| compound | space group | method | remark | estimated absorption onset relative to the band gap [eV] |
|---|---|---|---|---|
| Rb2GeBr2F4 | I4/mmm | ML-r²SCAN+rVV10 shifted to the HSE06 gap | - | 0.426 |
| Se5S | P2/c | ML-r²SCAN+rVV10 shifted to the HSE06 gap | - | 0.204 |
| NpPuSr4Cs6O12 | F-43m | ML-r²SCAN shifted to the HSE06 gap | - | 0.858 |
| CrGeI4 | P2/m | ML-r²SCAN+rVV10 shifted to the HSE06 gap | - | 0.220 |
| Ni5As6PaO24 | R3 | ML-r²SCAN+U shifted to the HSE06 gap | - | 0.038 |
| K3Bi2Br9 | P321 | ML-r²SCAN+rVV10 shifted to the HSE06 gap | - | 0.136 |
| Ba13H15SbOS2 | P2_1 | ML-r²SCAN+rVV10 shifted to the HSE06 gap | - | 0.120 |
| K3AgSe2 | P1 | ML-r²SCAN+rVV10 shifted to the HSE06 gap | - | 0.426 |
| Si13H11Cl2N3O3 | P2_1 | ML-r²SCAN+rVV10 shifted to the HSE06 gap | - | 0.090 |
| CuAlO3 | Pm-3m | ML-r²SCAN shifted to the HSE06 gap | - | 0.449 |
| TiCrBa2O6 | Pc | ML-r²SCAN+U shifted to the HSE06 gap | - | 0.246 |
| Sr9Sb2S6O2F12 | C222 | ML-r²SCAN shifted to the HSE06 gap | - | 0.215 |
| CeV2Pb2AuO7F | R-3m | ML-r²SCAN shifted to the HSE06 gap | - | 0.137 |
| RuLu3O7 | P2_1/m | ML-r²SCAN shifted to the HSE06 gap | - | 0.099 |
| CH6Br3MnP | P4/nmm | ML-r²SCAN+rVV10 shifted to the HSE06 gap | - | 0.148 |
| CaGeSe3O12 | I4_1/a | ML-r²SCAN shifted to the HSE06 gap | - | 0.552 |
| Cs2CuTaSe4 | Fddd | ML-r²SCAN+rVV10 shifted to the HSE06 gap | - | 0.244 |
| ThNaRbF6 | P-3 | ML-r²SCAN shifted to the HSE06 gap | - | 0.127 |
| C5H9DyN2O8 | C2221 | ML-r²SCAN+rVV10 shifted to the HSE06 gap | 4f levels left out | 0.095 |
| FrRbCeF6 | P-31c | ML-r²SCAN shifted to the HSE06 gap | - | 0.225 |
| C14H17BrSb2 | P21 | ML-r²SCAN+rVV10 shifted to the HSE06 gap | - | 0.058 |
| V2Ba2RbF11 | I4/mmm | ML-r²SCAN+U shifted to the HSE06 gap | - | 2.538 |
| YNaTe2 | R-3m | ML-r²SCAN shifted to the HSE06 gap | - | 1.174 |
| Sc2FeAlO6 | R-3 | ML-r²SCAN+U shifted to the HSE06 gap | - | 0.096 |